1. crystalline Ta3HfN4 on an a-Al2O3 substrate: ML-r2SCAN (remark: a learned potential made the glass) unrelaxed work of separation 1.04 J/m²
2. Al6Pd3Fe2 [P-3], (10-10)-oriented surface: ML-PBEsol work function 4.54 eV
3. Ca7Nb3N9 [P21/m], Mo on Nb's site: an ML model of the study of a defect (r²SCAN, against HSE06's band edges, with one trapped carrier's self-interaction removed) (remark: further charges may be stable) defect's formation energy in mid-gap, under the growth that favours it -0.26 eV
4. TbGa3N4 [P-43m], N_i defect: ML-HSE06 (remark: further charges may be stable; 4f levels left out) transition level above valence band (0/-1) 2.14 eV
5. 1L-h-BN on a Pt(110) electrode: ML-r²SCAN+rVV10 unrelaxed work of separation 0.71 J/m²
6. Zr3HfBaO9 [P-6c2], Ba diffusing interstitially, ion charge: 2, path: the easiest: ML-HSE06 on a learned potential's paths migration barrier 2.35 eV
7. V12Ga5Ge4P2 [C2/c]: ML-r2SCAN plasma frequency 1.58 eV
8. Ge4SiSe6 [Cc], Al_Si defect: an ML model of the study of a defect (r²SCAN+rVV10, against HSE06's band edges) (remark: further charges may be stable) defect's formation energy in mid-gap, under the growth that favours it -0.23 eV